compound & space group & method & predicted band gap [eV] \\
\hline
tetragonal Cl4 Li2 Sr1 & P4₁22 & ML-DFT-HSE06 & 7.0 \\
rhombohedral N1 O24 Sb1 Y12 & R3̄ & ML-DFT-HSE06 & 3.0 \\
Hf5Mo4Se30 & P3 & ML-HSE06+D3 & 1.4 \\
tetragonal Br3 Eu1 Sb1 Yb2 & P4/mmm & ML-DFT-HSE06 & 1.3 \\
rhombohedral Al4 N8 Sc2 W1 & R3m & an ML model of an optimally tuned hybrid with spin-orbit coupling & 2.8 \\
rhombohedral O6 Pb1 Sr2 Zr1 & R3̄ & ML-DFT-HSE06 & 4.0 \\
rhombohedral Ca1 Co4 Mg1 Pt8 Sr2 & R3̄m & ML-DFT-HSE06 & 0.0 \\
orthorhombic Ba4 Sb2 Se1 & Pbam & ML-DFT-HSE06 & 1.1 \\